Estimates, from a fitted model

# ML-estimated highest optical phonon frequency [cm⁻¹]; ML-estimated Debye characteristic temperature [kelvins]; ML-estimated polycrystalline bulk modulus [GPa]; ML-estimated volume per atom [Å³]
YAsS₃: 377 260 41.3 23
trigonal Hf₁₀Ge₆C (P3̄1m): 403 320 148 18.1
Fe₃AuO₆: 686 430 187 10.8
Rb₆Tb₂Cd₃Si₃S₁₅: 540 210 28.3 27
VCl(SeO₄)₂: 1040 280 24.1 15.1
Sr₂LiIO₆: 743 410 96 12.6
orthorhombic ErBiO₃ (Pnma): 612 300 101 14.8
Ca₃As₂Se₈: 303 220 35.0 26
ScB: 712 710 130 13.3
Y₂BeSiO₆: 983 630 175 10.8
Ba₂ScFeO₅: 724 400 107 15.5
YAl₃Co₄S₁₂: 425 410 86 17.3
Eu0.9Sm0.1GaO3: 682 470 180 11.6
Co₀.₈Fe₀.₂TiO₃: 724 560 182 10.4
Rb0.9K0.1MgH3: 1201 410 30.7 14.6
EuAg₂Bi₂Te₅: 133 150 38.4 31
NdNi2B2SF11: 1142 340 47.5 12.8
Sn₃Tl₀.₅₁S₀.₄₉: 198 150 43.7 28
TlTaOBr₄: 606 120 18.5 28
SrH₂O₂: 3942 340 31.8 12.0
LaTaGe₂O₆: 817 330 82 14.6
Rb₃HgI₅: 142 89 10.2 45
CsNa₂GeICl₆: 368 160 13.4 30
LiCa₂HN₃: 2263 440 55 12.7